# Predictions of a model fitted to DFT (not first-principles results)

We ran ML-r²SCAN+rVV10 on monoclinic Li₃PaS₄ (P2/c, monoclinic) and found that its heat of formation is -1.69 eV per atom.